Machine-learning estimates, not calculations

[ML-r²SCAN+rVV10] Pnma SrCaSi(001) covered by P2/c YTaO₄(001): work of separation = 1 J m⁻²